Estimates, from a fitted model

Columns: ML-estimated formation enthalpy [eV atom⁻¹]; ML-estimated characteristic Debye temperature [K]
Yb₃Br₄ -2.04 164
Te2Ir3 (R32) 0.00 227
ErCl -1.78 198
Li₂AlF₅ (Pmn2₁) -3.60 547
SiCMo -0.27 673
Al2As10Ga11P3 -0.48 358
ScN₂ -1.16 719
NaClO2F2 -1.02 257
Sr₅Sc₄S₁₂ -2.27 323
HfAl₁.₉₆Ge₁.₀₄ -0.48 390
LiBrO3 -0.74 322
Nb3B0.5C1.5 -0.66 557
KTb₄ReO₁₀ -3.17 381
CsAl₂F₇ -3.77 383
Ag₂BiCl₅ -0.83 136
SrNi₃Sn₂ -0.38 265
Mn₂.₂₅Zn₀.₇₅N₁.₉₅ -0.43 482
VTaF6 -3.14 273
Na3Pt2O6 -1.25 363
Ba₄Mg₂SiGe₂ -0.52 206
Sc₂Si -0.80 484
Hf₂Ru -0.54 267
K₆YBe₂OF₁₁ -3.37 336
BVF₄ -2.88 389